According to ML-PBE0, Nb substituting for Hf in hafnium oxide (HfO2) (P21/c) (remark: further charges may be stable) has a (0/−) defect level above the top of the valence band of 4.67 eV.
According to ML-DD-RSH-CAM, Te substituting for La in Ag1 La1 S1 Se2 Sr1 (Cmcm) (remark: further charges may be stable) has a (0/−) defect level above the top of the valence band of 1.60 eV.
According to ML-DD-RSH-CAM, N substituting for O in C12H10MgO5S (C2/c) (remark: further charges may be stable) has a (0/−) defect level above the top of the valence band of 2.82 eV.
At the ML-r²SCAN+rVV10 with HSE06 band edges level, Ba substituting for K in Au1 Cl4 K2 (P4/mmm) (remark: further charges may be stable) shows a (0/−) defect level above the top of the valence band of 2.17 eV.